Co₈₆Bi₁₄ metallic glass by ML-r²SCAN (remark: a learned potential made the glass) → mean bond distance 2.591 Å
CuGaSeO(110) slab in Cc, from the bulk band edges by ML-r²SCAN → electron affinity χ 4.48 eV
Y₁₈Ti₁₄C₆Se₃₃S₃ in P4/nmm by ML-r²SCAN → elastic stiffness C66 51.6 GPa
La3DyNb4Sn8 in I4/mmm by ML-r²SCAN → (ρλ)_max (worst transport axis) 40.4 ×10⁻¹⁶ Ω m²
BaCa₂Mg₂ in P4/mbm by ML-r²SCAN → Young's modulus 24.2 GPa
Al₀.₅Ga₀.₅As/Al₀.₈₇₅Ga₀.₁₂₅As grown on Si₀.₅Ge₀.₅(001) by ML-HSE06 + spin-orbit coupling → predicted bandgap of Al₀.₅Ga₀.₅As 1.78 eV
Cs2Rb2CaMg2O5 in P-4 by ML-r2SCAN shifted to the HSE06 gap → optical birefringence (λ → ∞) 0.0131
Zn₂As₃Br in C2/c, neutral Br monovacancy (V_Br) by ML-r²SCAN → total magnetic moment change ΔM upon vacancy formation 0.145 μB
Ba₂BPO₆ in Fm-3m by ML-r2SCAN shifted to the HSE06 gap → theoretical maximum power conversion efficiency of a 0.5 μm thick solar cell from direct absorption 0.0 %
Hf6Zr3Sc2AlZn6 in P31m by ML-r²SCAN → cell volume per atom 19.2 Å³ per atom
BaSnSb₂ in I-42d by ML-HSE → predicted band gap in the presence of spin-orbit coupling 0.11 eV
Ba2Ag4Ge3Si in P-4m2 by ML-r²SCAN → unscreened Drude plasma frequency ħω_p 4.69 eV
C₆H₄ClIO in P2₁/c, neutral O monovacancy (V_O), O-rich limit by ML-r²SCAN → formation energy before relaxation 4.59 eV
RuAsS in P2₁3 by ML-r²SCAN → real permittivity ε′ at 633 nm 15.3
Ba₂La₂Mg₂Mo₅O₂₂ in I4 by ML-r²SCAN → predicted band gap volume deformation potential 0.39 eV
Ca₆PtSi₂ in Immm by ML-r²SCAN → absorptive part of the interband relative permittivity at 1 eV 18.7